Surrogate-model predictions

lanthanum (111) deposited on magnesium diboride (10−11) (aluminium diboride structure) by ML-r2SCAN+rVV10 (remark: this method has passed no lab check, and failed one on pairs that react) => work of separation 2.39 J/m^2
face-centered cubic palladium (111) on top of cubic sodium bromide (100) by ML-r2SCAN+rVV10 (remark: this method failed a lab check: work of separation) => work of separation 0.65 J/m^2
tetragonal silver gallium selenide (101) on top of half-Heusler niobium iron antimonide (110) by ML-r2SCAN+rVV10 => work of separation 1.66 J/m^2
cubic TiIr3 (100) on top of cubic carbon (100) by ML-r2SCAN+rVV10 (remark: this method failed a lab check: work of separation) => work of separation 6.08 J/m^2
trigonal silicon nitride (10-10) on top of ReO3-type scandium fluoride (110) by ML-r2SCAN+rVV10 => work of separation 2.32 J/m^2
tetragonal copper dialuminide (110) on top of δ-TaNi3 (001) by ML-r2SCAN+rVV10 => work of separation 4.08 J/m^2
Os(0001) on Al2O3(11−20) (corundum structure) by ML-r2SCAN+rVV10 (remark: this method failed a lab check: a work of adhesion's change between two substrates) => work of separation 1.51 J/m^2
cubic Co2MnGa (111) on top of trigonal lanthanum oxide (0001) by ML-r2SCAN+rVV10 (remark: this method failed a lab check: work of separation) => work of separation 2.1 J/m^2